Estimated by a model fitted to DFT

Formula  Theory  W_sep [J/m^2]
Mg2Si (110) on top of Ba5Sb4 (201)  ML-predicted r2SCAN+rVV10  1.1
SnSe (010) (Cmcm) on top of CdSnAs2 (100)  ML-predicted r2SCAN+rVV10  0.3